Estimates, from a fitted model

For each compound: ML-estimated highest zone-center phonon frequency [cm^-1]; ML-estimated thermal conductivity [W/m·K]; ML-estimated bulk modulus [GPa]
Mg2As0.5P1.5O7 (#12), 1218 3.54 110
Sr2BeAs2, 532 2.12 50
CsKPdSi2, 645 1.35 23
LuI, 129 3.61 36
KGa0.85Sr0.15Cr2O8, 964 2.74 32
Hg2AsO3F, 833 1.00 47
Pr0.05Nd1.95O3, 521 2.55 140
Ba(YH4)2 (#60), 1404 3.11 52
CaIr0.9Pt0.1O3 (#63), 689 4.17 170
Ge2S, 325 4.50 34
Ni3Cu2Se2, 281 7.9 110
Sm2Y5LuO12, 632 3.86 150
NaC8, 1589 92 100
NH4SeH, 3041 1.91 13
Al2GeS4, 490 1.79 35
Sr1.84Ca0.16ZnSi2O7, 1012 2.10 100